# A fitted model's guesses for real and hypothetical materials (not first-principles results)

When Ac1 La3 O14 Ti4 [R-3m, no. 166] is calculated with ML-r²SCAN+U, the TD derived from the average phonon frequency is 617 K. We ran ML-r²SCAN+rVV10 on C6H4Cl2CsN2S [P21/m, no. 11] and found that its TD derived from the average phonon frequency is 1646 K. We ran ML-r²SCAN+U on Fe1 O6 Ta1 Ti1 [C2/c, no. 15] and found that its TD derived from the average phonon frequency is 727 K. We ran ML-r²SCAN+U on Cr2 In1 O6 Tm1 [P-3m1, no. 164] and found that its TD derived from the average phonon frequency is 710 K. When Ca3 O6 Ru2 Se2 [Pm, no. 6] is calculated with ML-r2SCAN, the TD derived from the average phonon frequency is 566 K. We ran ML-r²SCAN+rVV10 on S6 Sn1 Te2 [C2/m, no. 12] and found that its TD derived from the average phonon frequency is 349 K. When Al1 Ir1 O6 Y1 [P-31c, no. 163] is calculated with ML-r2SCAN, the TD derived from the average phonon frequency is 766 K. When Ca8 Mn3 O11 [R-3m, no. 166] is calculated with ML-r²SCAN+U, the TD derived from the average phonon frequency is 551 K. We ran ML-r²SCAN+U on In2(HPO3)3 (indium phosphite) [P63/m, no. 176] and found that its TD derived from the average phonon frequency is 1233 K. We ran ML-r2SCAN on Al1 Br1 Cr4 Se8 [F-43m, no. 216] and found that its TD derived from the average phonon frequency is 339 K. We ran ML-r²SCAN+U on Ca3 Co1 N6 O21 Ti2 [P-3m1, no. 164] and found that its TD derived from the average phonon frequency is 989 K. When Cr1 Sc2 Si4 [Cmcm, no. 63] is calculated with ML-r2SCAN, the TD derived from the average phonon frequency is 495 K. We ran ML-r²SCAN+rVV10 on Cl5 Sn2 Tl1 [P21/c, no. 14] and found that its TD derived from the average phonon frequency is 211 K. We ran ML-r2SCAN on Ba3 F11 Lu1 Rb2 [Pm-3m, no. 221] and found that its TD derived from the average phonon frequency is 350 K. We ran ML-r2SCAN on LaYO3 (lanthanum yttrium oxide) [R-3, no. 148] and found that its TD derived from the average phonon frequency is 530 K. When Te2 W3 [I4/mmm, no. 139] is calculated with ML-r²SCAN+rVV10, the TD derived from the average phonon frequency is 269 K. When KBO2 (potassium metaborate) [R-3c, no. 167] is calculated with ML-r2SCAN, the TD derived from the average phonon frequency is 975 K. We ran ML-r2SCAN on Cr2 Mn1 Se4 [Fd-3m, no. 227] and found that its TD derived from the average phonon frequency is 337 K. We ran ML-r2SCAN on S3 Sb4 Tl2 [Pmmn, no. 59] and found that its TD derived from the average phonon frequency is 226 K. We ran ML-r2SCAN on Nb3 O24 P6 Sb1 [R3, no. 146] and found that its TD derived from the average phonon frequency is 939 K. We ran ML-r2SCAN on As1 Ba1 Ga1 O5 [P-1, no. 2] and found that its TD derived from the average phonon frequency is 693 K. When Mg1 O3 Ru1 [R-3, no. 148] is calculated with ML-r2SCAN, the TD derived from the average phonon frequency is 739 K. When KCu2CdSe4 [Ama2] is calculated with ML-r2SCAN, the TD derived from the average phonon frequency is 245 K. We ran ML-r2SCAN on Al8 Ga8 Mo1 Pr3 [P42/mcm, no. 132] and found that its TD derived from the average phonon frequency is 340 K. We ran ML-r2SCAN on B4 Ge3 Li4 Y3 [Cm, no. 8] and found that its TD derived from the average phonon frequency is 621 K. When YPd3Zn2 [C2/m] is calculated with ML-r2SCAN, the TD derived from the average phonon frequency is 252 K. When Ni1 S4 Si1 Sr4 [P3m1, no. 156] is calculated with ML-r2SCAN, the TD derived from the average phonon frequency is 336 K. We ran ML-r2SCAN on Al1 Sb4 Y3 [P3m1, no. 156] and found that its TD derived from the average phonon frequency is 258 K. We ran ML-r2SCAN on Ba1 O6 Sr4 [R3m, no. 160] and found that its TD derived from the average phonon frequency is 426 K. When Ba2 Ga1 Sc1 Se5 [Cmc21, no. 36] is calculated with ML-r²SCAN+rVV10, the TD derived from the average phonon frequency is 257 K. When C3 Ti3 V1 [Cmcm, no. 63] is calculated with ML-r2SCAN, the TD derived from the average phonon frequency is 785 K. When FeScSbO6 [C2/c] is calculated with ML-r²SCAN+U, the TD derived from the average phonon frequency is 724 K.